Neural-network predictions for known or invented materials (not simulated directly).

Calculations on InGaP₂(001) (P4̄m2) [zincblende (100)] with a SrTiO₃(100) (Pm3̄m) overlayer with ML-r2SCAN+rVV10 with HSE06 band edges yield a ΔE_v (SrTiO₃ relative to InGaP₂) of -2.00 eV.